Values estimated by a neural network (not calculations)

- a-TiGeTeS (atomic ratio Ti:Ge:Te:S = 6:6:81:7): ML-r²SCAN+rVV10 (remark: a learned potential made the glass) Young's modulus 20 GPa
- a-Si–Al–B–O–N (25.2 at.% Si, 11.8 at.% Al, 2.4 at.% B, 38.2 at.% O and 22.4 at.% N): ML-r²SCAN+rVV10 (remark: a learned potential made the glass) Young's modulus 144 GPa
- amorphous Zr80Co10Lu10 oxide: ML-r²SCAN+rVV10 (remark: a learned potential made the glass) Young's modulus 135 GPa
- a-Zn22Si8.6Nb8.6O60.8: ML-r²SCAN+rVV10 (remark: a learned potential made the glass) Young's modulus 81 GPa
- a-Lu28.3Sr14.6O57.1: ML-r²SCAN+rVV10 (remark: a learned potential made the glass) Young's modulus 86 GPa
- a-Al15.5Si11B11.3O62.2: ML-r²SCAN+rVV10 (remark: a learned potential made the glass) Young's modulus 71 GPa
- a-Zr26.4Al8.3O65.3: ML-r²SCAN+rVV10 (remark: a learned potential made the glass) Young's modulus 143 GPa
- a-TaN (atomic ratio Ta:N = 87:13, mass density 2.198 g cm⁻³): ML-r²SCAN+rVV10 (remark: a learned potential made the glass) Young's modulus 182 GPa
- a-Al–Y–Si–O–N (14.6 at.% Al, 12.6 at.% Y, 12.2 at.% Si, 50.8 at.% O and 9.7 at.% N): ML-r²SCAN+rVV10 (remark: a learned potential made the glass) Young's modulus 120 GPa
- a-PTeSe (atomic ratio P:Te:Se = 52:8:40): ML-r²SCAN+rVV10 (remark: a learned potential made the glass) Young's modulus 18 GPa
- amorphous Hf81Si6Ta7Zr6 oxide: ML-r²SCAN+rVV10 (remark: a learned potential made the glass) Young's modulus 142 GPa
- NiNaFe amorphous alloy (atomic ratio Ni:Na:Fe = 49:27:24): ML-r²SCAN (remark: a learned potential made the glass; the modulus is about 15% above a fully relaxed glass's) Young's modulus 56 GPa